Values estimated by a neural network for known or invented materials (not calculations):

When amorphous Ge–As–Se (8 at.% Ge, 20 at.% As and 72 at.% Se) is calculated with ML-r2SCAN+rVV10 (remark: a learned potential made the glass), the formation energy per atom (E_form) is -0.05 eV atom⁻¹.

When BaOS21Sn6Y6 (space group Fd-3m, No. 227) is calculated with ML-r2SCAN meta-GGA, the isotropic average of the lattice thermal conductivity tensor at 300 K without isotopic disorder (phonon Boltzmann equation, r2SCAN meta-GGA) is 1.72 W/(m K).

When amorphous hafnium zirconium titanium aluminum oxide (Zr/(Hf+Zr+Ti+Al) = 0.2, Ti/(Hf+Zr+Ti+Al) = 0.12, Al/(Hf+Zr+Ti+Al) = 0.02) is calculated with ML-r2SCAN+rVV10 (remark: a learned potential made the glass), the formation energy per atom (E_form) is -3.66 eV atom⁻¹.

When Zn0.6875Mg0.3125S0.625Te0.375/In0.8125Al0.1875As0.75P0.25 on GaAs(001) is calculated with ML-HSE06 with spin–orbit coupling (remark: this method failed a lab check), the valence band offset of the first layer with respect to the second layer is -0.56 eV.

When the Ca2N–monolayer MoSSe (S side down) interface is calculated with ML-r2SCAN+rVV10 with HSE06 band edges (remark: this method failed a lab check), the electron Schottky barrier is 0.42 eV.

When amorphous tungsten gallium indium oxide (Ga/(W+Ga+In) = 0.21, In/(W+Ga+In) = 0.18) is calculated with ML-r2SCAN+rVV10 (remark: a learned potential made the glass), the mass per unit volume is 5.60 g/cm3.

When Cs2O7Pu2 (space group C2/m, No. 12) is calculated with ML-r2SCAN+U, the estimated band gap is 1.11 eV.

We ran ML-r2SCAN meta-GGA on GeO6Pb2Ti (space group P4/nmm, No. 129) and found that its shear elastic modulus is 72 GPa.

We ran ML-HSE06 hybrid DFT on CoCuGeS4 (space group Imma, No. 74) and found that its high-frequency relative permittivity is 10.3.

We ran ML-r2SCAN meta-GGA on largely disordered Zn3W/amorphous HfO2 (remark: a learned potential made the glass; this method failed a lab check) and found that its effective work function (EWF) is 3.91 eV.

When the (113) surface of Al3Co2La3 (space group Cmcm, No. 63) is calculated with ML-r2SCAN meta-GGA, the work function is 3.15 eV.

When the (110) surface of As4Ge2MgZn (space group I-4, No. 82) is calculated with ML-r2SCAN meta-GGA, the surface energy per unit area is 0.68 J m-2.

When CaLa6Zn15Sn3Au2 (space group P3m1) is calculated with ML-r2SCAN meta-GGA, the resistivity ρ at 300 K is 106 micro-ohm cm.

We ran ML-G0W0 with spin-orbit coupling on BaF6InLiZn (space group F-43m, No. 216) and found that its estimated band gap is 6.17 eV.

We ran ML-HSE06 on a learned potential's paths on migration of the Al vacancy in AlLaO3 (space group Imma, No. 74) (ion charge: 2, path: the easiest) and found that its diffusion barrier is 2.89 eV.

We ran ML-r2SCAN meta-GGA on BaSrPd (space group C2/m) and found that its average linear thermal expansion coefficient at 300 K is 17.5 ×10⁻⁶ K⁻¹.

When Cd (0001)/MoB2 (01−12) (rhombohedral MoB2 structure) is calculated with ML-r2SCAN+rVV10 (remark: this method failed a lab check), the work of separation is 2.10 J m-2.

When the (111) surface of AlLi3Pt4 (space group Im-3m, No. 229) is calculated with ML-RPBE, the DFT-RPBE adsorption energy E_ads of C is 2.46 eV.

We ran ML-HSE06 hybrid DFT on C6H8Cl8N4Te (space group Pnnm, No. 58) and found that its estimated band gap is 3.41 eV.

We ran ML-r2SCAN meta-GGA on NbO6ScSn (space group Pbca, No. 61) and found that its conduction-band effective mass is 1.29 m_e.

We ran ML-r2SCAN+rVV10 on the HfSiS–monolayer MoTe2 interface and found that its unrelaxed W_sep is 0.32 J m-2.

We ran ML-r2SCAN+rVV10 on the (0001) surface of O2Sc2Se (space group P63/mmc, No. 194) and found that its E_vac − E_VBM is 5.10 eV.

When KHgP (space group P4/nmm) (at 300 K) is calculated with ML-r2SCAN+rVV10, the isotopically pure κph is 1.09 W/(m K).

When the ZrO2 (101) (P42/nmc)/Pr2O2S (0001) (P-3m1) interface is calculated with ML-r2SCAN+rVV10 with HSE06 band edges (remark: 4f levels left out), the valence band offset of the film with respect to the substrate is -1.16 eV.